ML estimates for possibly hypothetical materials

* MnSi gate electrode on a-ZrO2: ML-r²SCAN (remark: a learned potential made the glass) unrelaxed work of separation 1.39 J m⁻²
* amorphous Sn67In15Si13Al5 oxide: ML-r²SCAN (remark: a learned potential made the glass) zero-frequency dielectric constant 13.2
* CoGaHfS5 (space group P-1): ML-r²SCAN+rVV10 CBM effective mass 0.99 m0
* ordered Mg0.8Cd0.2S (space group I-4m2), Li on the Mg site (Li_Mg): ML-r²SCAN with HSE06 band edges (remark: further charges may be stable) acceptor ionization energy (0/-1) 1.07 eV
* CaV2SiF12 (space group P21212): ML-r²SCAN+U and HSE06 low-frequency dielectric constant 5.49
* Ti2W3Sb (space group P4/mmm), (001) surface: ML-r²SCAN workfunction 4.54 eV
* NbSe2/monolayer MoSSe (Se side down) junction: ML-r²SCAN+rVV10 unrelaxed work of separation W_sep 0.32 J m⁻²
* SrLaGe6O6 (space group Cm): ML-r²SCAN ρ(300 K) 62 micro-ohm cm
* SrLaPS (space group R3m), at 300 K: ML-r²SCAN+rVV10 isotopically pure κ_ph 7.7 W/(m·K)
* PdGeO4 (space group P-421m): ML-r²SCAN shear modulus μ 113 GPa
* sinoite-structured Si2N2O(110) covered by CoAl(110): ML-r²SCAN+rVV10 with HSE06 band edges Φ_Bn 4.08 eV
* Ta14V (space group P42/mnm), (100) surface: an ML model of the study of adsorption in HSE06+D4 (starting from r²SCAN's structures) HSE06+D4 adsorption energy of hydrogen -1.23 eV
* Pnma PtSi(011)/Fm-3m SnF3(100) interface: ML-r²SCAN+rVV10 (remark: this method failed a lab check) work of separation 0.81 J m⁻²
* CdGe7Te8 (space group R3m): ML-r²SCAN+rVV10 effective mass of a hole (m*_h) 0.254 m0
* In0.625Ga0.375As/ZnTe on InP(001): ML-HSE06 + spin-orbit coupling (remark: this method failed a lab check) valence band step from ZnTe to In0.625Ga0.375As -0.07 eV
* CaLa2Au (space group Cmcm), (041) surface: ML-r²SCAN workfunction 2.83 eV
* Sc9NbCoN8 (space group I4/mmm): ML-r²SCAN, quasi-harmonic to first order α_V/3 at 300 K (r2SCAN) 7.4 ×10⁻⁶ K⁻¹
* Fm-3m NbC(100) on F-43m InSb(110): ML-r²SCAN+rVV10 with HSE06 band edges (remark: this method failed a lab check) Φ_Bn -0.12 eV
* In0.4375Al0.125Ga0.4375P/GaAsP (18.75% P) interface (substrate: GaAs(001)): ML-HSE06 + spin-orbit coupling (remark: this method failed a lab check) conduction band step from In0.4375Al0.125Ga0.4375P to GaAs0.8125P0.1875 -0.18 eV
* Zn0.125Mg0.875S0.8125Te0.1875/InP interface (substrate: InP(001)): ML-HSE06 + spin-orbit coupling (remark: this method failed a lab check) valence band step from InP to Zn0.125Mg0.875S0.8125Te0.1875 -0.80 eV
* MgCuP2O7 (space group P21/c), neutral P monovacancy (V_P), P-rich: ML-r²SCAN formation enthalpy 11.88 eV
* Sc2Ti2O7 (space group C2/m), (10-1) surface: ML-r²SCAN+rVV10 ionization potential 7.28 eV
* monolayer GaTe on Zn(10-10): ML-r²SCAN+rVV10 unrelaxed work of separation W_sep 0.32 J m⁻²
* Sc3Mn6In2Co (space group Cmmm): ML-r²SCAN bulk modulus B 74 GPa
* a-Si0.82Mg0.18O0.91N0.607: ML-r²SCAN (remark: a learned potential made the glass) per-atom formation energy -2.09 eV/atom
* ZrPt3/diamond(001) metal-semiconductor junction: ML-r²SCAN with HSE06 band edges (remark: this method failed a lab check) Φ_Bn 4.37 eV
* CuBiO(PO4) (space group P1): ML-r²SCAN optical permittivity ε_opt 4.26
* P63/m Ba4Ta2O9(0001)/Amm2 BaTiO3(100) heterointerface: ML-r²SCAN+rVV10 with HSE06 band edges valence band step from BaTiO3 to Ba4Ta2O9 0.32 eV
* Nb-terminated 211 MAX-structured Nb2AlC(0001) covered by K(110): ML-r²SCAN+rVV10 (remark: this method failed a lab check) work of separation 1.16 J m⁻²
* Ba3Y7Zn3In3Bi10 (space group C2/m): ML-HSE predicted E_g 0.00 eV
* GaAs0.5625Sb0.4375/In0.4375Al0.1875Ga0.375As on AlAs0.875Sb0.125(001): ML-HSE06 + spin-orbit coupling (remark: this method failed a lab check) valence band step from In0.4375Al0.1875Ga0.375As to GaAs0.5625Sb0.4375 0.51 eV
* Pnma LaGaO3(100) on P-3m1 CaMg2Bi2(0001): ML-r²SCAN+rVV10 (remark: this method failed a lab check) work of separation 1.12 J m⁻²